Rough figures, taken from calculations and perturbed at random.

What does approximate r2SCAN give for the segregation energy from bulk In$_{0.5}$Ga$_{0.5}$As of Cu_i at the In$_{0.5}$Ga$_{0.5}$As/InP(001) heterointerface (sheet concentration of 1.43×10¹⁴ atoms/cm²)? about 0.0 eV.
Approximate r2SCAN | the Mg-for-Al or Mg-for-Ga substitution at the heterointerface of AlAs on (001)-oriented GaAs (sheet concentration of 0.78×10¹⁴ atoms/cm²) | segregation energy from bulk GaAs | 0.04 eV
The segregation energy from bulk GaAs obtained with approximate r2SCAN for the Ge-for-Ga or Ge-for-In substitution at the heterointerface of In$_{0.25}$Ga$_{0.75}$As on (001)-oriented GaAs (sheet concentration of 0.78×10¹⁴ atoms/cm²) is about 0.0 eV.
Going by approximate HSE06, the segregation energy from bulk Al$_{0.25}$Ga$_{0.75}$As for Se_As at the Al$_{0.25}$Ga$_{0.75}$As/GaAs(001) interface (sheet concentration of 1.56×10¹⁴ atoms/cm²) should be about 0.01 eV.
The short answer is that the approximate HSE06 E$_{seg}$ (from bulk Si) for Cl_i at the Si$_{0.75}$Ge$_{0.25}$/Si(001) heterointerface (sheet concentration of 1.69×10¹⁴ atoms/cm²) (remark: the alloy is an ordered stand-in) is about 0.0 eV.
The segregation energy from bulk GaN obtained with approximate HSE06 for C_N at the AlN/GaN(0001) interface (sheet concentration of 2.85×10¹⁴ atoms/cm²) is about 0.08 eV.
For P_As at the AlAs/GaAs(001) interface (sheet concentration of 1.56×10¹⁴ atoms/cm²), the segregation energy from bulk GaAs expected from approximate r2SCAN is about -0.18 eV.
For the E$_{seg}$ (from bulk Si) of As_Si at the GaP/Si(001) heterointerface (sheet concentration of 0.84×10¹⁴ atoms/cm²), approximate r2SCAN yields -0.20 eV.
For the Fe-for-Ga or Fe-for-In substitution at the heterointerface of In$_{0.25}$Ga$_{0.75}$N on (0001)-oriented GaN (sheet concentration of 2.85×10¹⁴ atoms/cm²) (remark: a nearly equal site gives another shift), the segregation energy from bulk In$_{0.25}$Ga$_{0.75}$N expected from approximate r2SCAN is about 0.02 eV.
[approximate r2SCAN] The E$_{seg}$ (from bulk Si) for Cu_i at the Si$_{0.5}$Ge$_{0.5}$/Si(111) heterointerface (sheet concentration of 1.95×10¹⁴ atoms/cm²) (remark: another sort of site lies lower; the alloy is an ordered stand-in) is 0.0 eV.
Property: E$_{seg}$ (from bulk Ge); system: O as an interstitial at the interface of Ge on Si(110) (0.8×10¹⁴ per cm²); approximate r2SCAN value: -1.7 eV.
The approximate HSE06 segregation energy from bulk GaN for As_N at the In$_{0.25}$Ga$_{0.75}$N/GaN(0001) interface (sheet concentration of 2.85×10¹⁴ atoms/cm²) is -0.44 eV.
If you need the E$_{seg}$ (from bulk Si) for magnesium occupying Ge or Si lattice sites at the interface of Si$_{0.5}$Ge$_{0.5}$ on (111)-oriented silicon (sheet concentration of 1.95×10¹⁴ atoms/cm²) (remark: the alloy is an ordered stand-in), approximate HSE06 gives about -0.50 eV.
